Surrogate-model predictions

When GeVC(001) [P2/m, #10] is calculated with ML-r²SCAN, the vacuum work function is 4.87 eV.
We ran ML-r²SCAN on Tc in Cu at 900 K and found that its Gibbs energy of GB segregation is -0.29 eV.
When a-Fe45Co31B16Zr8 is calculated with ML-r²SCAN (remark: a learned potential made the glass), the density is 7.66 g/cm^3.
We ran ML-HSE06 on Fe on Mg's site in MgZnO2 [Pmc21] (remark: further charges may be stable) and found that its charge-state transition level (1+/0) referenced to the VBM is 3.04 eV.
We ran ML-HSE06 on Ti(ClO3)2·2H2O [P21/c, #14] and found that its estimated band gap is 4.40 eV.
We ran ML-r2SCAN with HSE06 band edges on the H(i) defect in Cu2MoO4 [Fddd, #70] (remark: further charges may be stable) and found that its charge-state transition level (1+/0) referenced to the VBM is 0.97 eV.
We ran ML-r2SCAN+rVV10 with HSE06 band edges on an In(101) coating on KBr(001) and found that its electron barrier height is 2.29 eV.
We ran ML-r2SCAN+rVV10 with HSE06 band edges on the Li(Mg) defect in MgCd3S4 [P-43m, #215] (in the growth that favours it most) (remark: further charges may be stable) and found that its E_form (EF at midgap) is 0.36 eV.